Estimated by a model fitted to DFT

| compound | symmetry | case | theory | remark | result |
|---|---|---|---|---|---|
| silicon | - | P on Si's site next to interstitial Si | ML-HSE06 | shallow levels aren't counted | 0/-1 level relative to the VBM 0.83 eV |
| monoclinic HfO2 | - | substitutional N on the O sublattice paired with N replacing an O atom | ML-estimated HSE06 | - | binding energy for N_O(+1) + N_O(+2) → N_O–N_O(+3) 3.45 eV |
| bixbyite In2O3 | - | Ag at a site normally held by In as a nearest neighbour of a single C atom replacing O | estimated HSE06 | shallow levels aren't counted | transition level for +4/+2 relative to the VBM 1.65 eV |
| w-AlN | - | complex of a Cl_N substitution and Hf substituting for Al | ML-estimated HSE06 | - | stabilization energy of the pair in Cl_N(0) + Hf_Al(+1) → Cl_N–Hf_Al(+1) 1.27 eV |
| quartz-type GeO2 | - | complex of Be in place of one Ge atom and Br replacing an O atom | ML-HSE06 | - | neutral binding energy 4.93 eV |
| 4H-SiC | - | F on C's site next to I on Si's site | surrogate HSE06 | - | binding energy associated with F_C(0) + I_Si(-1) → F_C–I_Si(-1) 3.39 eV |
| cubic diamond (carbon) | - | defect pair of the vanadium interstitial and a substitutional P atom | ML-hybrid DFT (HSE06) | - | pairing energy for P(C) (q = +1) + vanadium(i) (q = +1) → (P(C)-vanadium(i)) (q = +2) (isolated defects minus complex) -0.7 eV |
| zinc-blende ZnTe | - | Cr interstitial carrying total charge +3 | ML-r2SCAN | - | activation energy for migration 1.13 eV |
| wurtzite GaN | - | Al-on-Ga substitution adjacent to a single Na interstitial | estimated HSE06 | - | binding energy (positive if they attract) (Al_Ga(0) + Na_i(+1) → Al_Ga–Na_i(+1)) 0 eV |
| diamond-cubic Ge | Fd-3m | F on the Ge site beside As on the Ge site | ML-HSE06 | - | binding energy of the 0 complex 1.33 eV |
| α-Al2O3 | R-3c | Se on the O site next to a N_i interstitial | ML-estimated HSE06 | - | defect-pair binding energy for Se_O(0) + N_i(+1) → Se_O–N_i(+1) 0.71 eV |
| zinc-blende ZnSe | F-43m | C_Se-H_i pair | surrogate HSE06 | - | binding energy of the neutral pair 3.5 eV |